Approximate values from a learned model for possibly hypothetical materials:

ML-r²SCAN gives Zr₁₂FeGe₃Rh₆ (P2/c, monoclinic) a Poisson's ratio of 0.339.
ML-r²SCAN gives Ba4Mg3Ga (P4/mmm) a Poisson's ratio of 0.227.
ML-r²SCAN gives GeTa₄O₈ (I4̄m2, tetragonal) a Poisson's ratio of 0.315.
ML-r²SCAN+rVV10 gives MgGa2SiGeAs2 (P1) a Poisson's ratio of 0.245.